# Output of a DFT surrogate for known or invented materials (not simulated directly)

[ML-r²SCAN] rhombohedral Ga4Sc6O15 [No. 146]: max. phononic bandgap width = 16 cm-1
[ML-r²SCAN] SrPdAg4In2 [R-3m]: interband ε_2 at 0.5 eV = 64